Approximate values: calculated results with some random noise added.

The approximate r2SCAN+rVV10 data give the interface separation energy for I41/amd ScVO4(101) on Fm-3m BaO(100) as about 0.8 J/m².
Modelling diffusion of oxygen-site fluorine via oxygen vacancies in wurtzite BeO (No. 186, +1 charge state) (remark: At the highest saddle the closed shell isn't the lowest electronic state) with approximate HSE06, one finds that the 2D migration barrier in the (0 0 1) plane is 4.93 eV.
For the bulk-to-site segregation energy for wide model 6 of the a-Ti₀.₅₀Si₀.₅₀/Si interface with B_Si in plane 3 (site 5, 4 Si in the first shell), the approximate HSE06+SOC value is about -0.82 eV.
The approximate HSE06 data give the pairing energy (neutral defects, positive = bound) for the N_O–V_O center in C-type Y₂O₃ as 2.2 eV.
